Estimates, from a fitted model

For each compound: ML-estimated formation enthalpy [eV/atom]; ML-estimated shear modulus [gigapascals]
K<sub>4</sub>Mn<sub>3</sub>Re<sub>2</sub>Cl<sub>18</sub> -1.5, 7.7
Fe<sub>0.11</sub>Ni<sub>0.89</sub>O (R-3m, no. 166) -1.3, 86
Fe<sub>2</sub>CdSe<sub>4</sub> -0.45, 14.6
CsAlH<sub>4</sub> -0.31, 5.6
CsPO2 (Pbcm) -2.2, 10.3
TmBe<sub>13</sub> -0.18, 125
CuBi2 (Fm-3m) 0.05, 17.5
Hg<sub>2</sub>O -0.30, 11.9
ScTa2 (P6/mmm) -0.04, 47.9
BaPtF6 -2.6, 19.1
AsF<sub>3</sub> -2.2, 7.0
SbN 0.20, 43.1
BiSeCl -0.67, 12.7
Na6CdCl8 (Fm-3m) -2.0, 12.0
Cd2N6 0.53, 15.5
MgAl<sub>2</sub> -0.04, 27.6